Surrogate-model predictions for materials that may not exist (not calculations).

Task: estimate the ML-r2SCAN with HSE06 band edges result for Va$_{Si}$ in orthorhombic Ba$_2$Hf$_2$O$_{12}$Si$_3$ [P2$_1$2$_1$2$_1$] (in the growth that favours it most) (remark: further charges may be stable).
Answer: formation energy for E$_F$ in the middle of the band gap 4.08 eV

Q: What does ML-r2SCAN+rVV10 give for monoclinic ordered Cs$_{0.5}$Rb$_{0.5}$Cl$_3$ [P2/m]?
A: The electron effective mass is 2.8 m_e.